Estimated by a model fitted to DFT

1. TiAl(101)–LaInO₃(001) interface: surrogate r²SCAN+rVV10 (remark: this method failed a lab check: a work of adhesion's change between two substrates) work of separation 3.04 J/m²
2. I-4 Cu2ZnSnSe4(100) on Pm-3m BaZrO3(100): surrogate r²SCAN+rVV10 work of separation 0.43 J/m²
3. SrY₂O₄(100) (Pnma) covered by Cu(111) (Fm3̄m): surrogate r²SCAN+rVV10 (remark: this method failed a lab check: work of separation) work of separation 0.79 J/m²
4. Al(001) on Li3PO4(010) (lithiophosphate structure): surrogate r²SCAN+rVV10 (remark: this method failed a lab check: a work of adhesion's change between two substrates) work of separation 0.45 J/m²
5. Ag(111)–TiSi(210) interface: surrogate r²SCAN+rVV10 (remark: this method has passed no lab check, and failed one on pairs that react) work of separation 1.99 J/m²
6. Pm-3m TiRu(111) on R-3m PdCoO2(01-15): surrogate r²SCAN+rVV10 work of separation 4.73 J/m²
7. BaF₂(111) (Fm3̄m) covered by TiAl₃(112) (I4/mmm): surrogate r²SCAN+rVV10 (remark: this method failed a lab check: work of separation) work of separation 0.69 J/m²
8. Mg₃NF₃(100) (Pm3̄m) covered by PtGeSe(100) (Pca2₁): surrogate r²SCAN+rVV10 work of separation 1.06 J/m²
9. Co₂MnGa(100) (Fm3̄m) covered by TaC(100) (Fm3̄m): surrogate r²SCAN+rVV10 work of separation 3.34 J/m²
10. Bi(0001) (R3̄m) covered by Ag(100) (Fm3̄m): surrogate r²SCAN+rVV10 work of separation 0.99 J/m²
11. I4/mmm TiAl3(101) on Pm-3n V3Si(100): surrogate r²SCAN+rVV10 work of separation 3.95 J/m²
12. Pbcn W2C(111) on P4/mmm K2PdCl4(001): surrogate r²SCAN+rVV10 (remark: this method failed a lab check: work of separation) work of separation 1.88 J/m²
13. Ba₂HfS₄(110) (I4/mmm) covered by YCu₅(112̄1) (P6/mmm): surrogate r²SCAN+rVV10 (remark: this method failed a lab check: work of separation) work of separation 1.27 J/m²
14. Sr(111)–BiOCl(001) interface: surrogate r²SCAN+rVV10 (remark: this method failed a lab check: a work of adhesion's change between two substrates) work of separation 0.84 J/m²
15. YSi₂(101̄0) (P6/mmm) covered by LaCuO₃(011̄2) (R3̄c): surrogate r²SCAN+rVV10 work of separation 5.44 J/m²
16. Pm-3m HoHg(111) on Fm-3m SrCl2(111): surrogate r²SCAN+rVV10 (remark: this method failed a lab check: work of separation) work of separation 0.74 J/m²
17. Pd₇Se₂(001) (P2₁/c) covered by Cr₅B₃(101) (I4/mcm): surrogate r²SCAN+rVV10 work of separation 3.94 J/m²
18. PdSb₂(110) (Pa3̄) covered by MoSi₂(001) (I4/mmm): surrogate r²SCAN+rVV10 work of separation 2.11 J/m²
19. Pm-3n V3Sb(100) on P-3m1 La2O3(0001): surrogate r²SCAN+rVV10 (remark: this method failed a lab check: work of separation) work of separation 1.68 J/m²
20. BaAg₂(011) (Imma) covered by Ta(110) (Im3̄m): surrogate r²SCAN+rVV10 work of separation 1.88 J/m²
21. CdSe(110) (F4̄3m) covered by InP(100) (F4̄3m): surrogate r²SCAN+rVV10 work of separation 0.67 J/m²
22. Pt₃Sn(111)–B-terminated ScB₂(112̄1) interface: surrogate r²SCAN+rVV10 (remark: this method has passed no lab check, and failed one on pairs that react) work of separation 3.8 J/m²
23. Ni₂B(101) (I4/mcm) covered by V(100) (Im3̄m): surrogate r²SCAN+rVV10 work of separation 4.72 J/m²
24. FeP₂(101) (Pnnm) covered by PbTiO₃(100) (P4mm): surrogate r²SCAN+rVV10 work of separation 1.83 J/m²
25. P4/mbm Nb3B2(100) on Pmmn Ag3Sn(021): surrogate r²SCAN+rVV10 work of separation 2.56 J/m²
26. Th(111) (Fm3̄m) covered by Cu₃Sn(100) (Pmmn): surrogate r²SCAN+rVV10 work of separation 2.51 J/m²
27. CaSnO₃(010) (Pnma) covered by Pb(100) (Fm3̄m): surrogate r²SCAN+rVV10 (remark: this method failed a lab check: work of separation) work of separation 0.89 J/m²
28. TiO₂(112) (I4₁/amd) covered by Y₂BiO₂(001) (I4/mmm): surrogate r²SCAN+rVV10 (remark: this method failed a lab check: work of separation) work of separation 2.43 J/m²
29. PdP₂O₆(010) (Pmna) covered by Ta₂Se(001) (P4/nmm): surrogate r²SCAN+rVV10 (remark: this method failed a lab check: work of separation) work of separation 0.48 J/m²
30. TlBr(110) (Pm3̄m) covered by LaPb₃(110) (Pm3̄m): surrogate r²SCAN+rVV10 (remark: this method failed a lab check: work of separation) work of separation 0.86 J/m²
31. Ca₃VN₃(010) (Cmcm) covered by TaO₂(100) (P4₂/mnm): surrogate r²SCAN+rVV10 (remark: this method failed a lab check: work of separation) work of separation 1.12 J/m²
32. TlF₃(010) (Pnma) covered by PtS(101) (P4₂/mmc): surrogate r²SCAN+rVV10 work of separation 0.85 J/m²